These calculated values have been blurred a little, so none is exact.

Within the approximate r²SCAN+rVV10 with HSE06 band edges approximation, the ΔEc (K2Se3 relative to RbHoSe2) for the Cmc21 K2Se3 (110)/R-3m RbHoSe2 (0001) interface (remark: 4f levels left out) takes the value -1.8 eV.
[approximate r²SCAN+rVV10 with HSE06 band edges] The ΔEc (Cu2S relative to SrTiO3) for the P43212 Cu2S (101)/Pm-3m SrTiO3 (100) interface is -1.15 eV.
The ΔEc (CaNb2O4 relative to SnWO4) that approximate r²SCAN+rVV10 with HSE06 band edges assigns to Pbcm CaNb2O4(010) on Pnna SnWO4(010) is 2.09 eV.
Applied to R-3m CuRhO2(10-14) on P42/mnm SnO2(110), approximate r²SCAN+rVV10 with HSE06 band edges gives the ΔEc (CuRhO2 relative to SnO2) as about 1.8 eV.
Question: For R-3c Ga2O3(0001) on P41212 SiO2(101), what is the ΔEc (Ga2O3 relative to SiO2) in approximate r²SCAN+rVV10 with HSE06 band edges? Answer: -1.86 eV.
With approximate r²SCAN+rVV10 with HSE06 band edges, the ΔEc (SrZn2As2 relative to MgO) for P-3m1 SrZn2As2(10-11) on Fm-3m MgO(100) is about -2.2 eV.
Note on the R-3m Ba3P2O8 (0001)/Pnma LaFeO3 (110) interface: ΔEc (Ba3P2O8 relative to LaFeO3) with approximate r²SCAN+rVV10 with HSE06 band edges is about 2.84 eV.
The approximate r²SCAN+rVV10 with HSE06 band edges functional places the ΔEc (Ge relative to V2O5) for Fd-3m Ge(111) on P21/m V2O5(001) at about 0.4 eV.
When the P63/mmc CaIn2P2 (10-12)/P21/m Y2S3 (10-1) interface is treated with approximate r²SCAN+rVV10 with HSE06 band edges, the ΔEc (CaIn2P2 relative to Y2S3) is about -0.05 eV.
For the Fm-3m MgO (100)/F-43m ErAuSn (100) interface (remark: 4f levels left out), the approximate r²SCAN+rVV10 with HSE06 band edges ΔEc (MgO relative to ErAuSn) is about 3.04 eV.
Within approximate r²SCAN+rVV10 with HSE06 band edges, the ΔEc (CsHgF3 relative to GaN) for the Pm-3m CsHgF3 (110)/F-43m GaN (110) interface comes to about -2.50 eV.
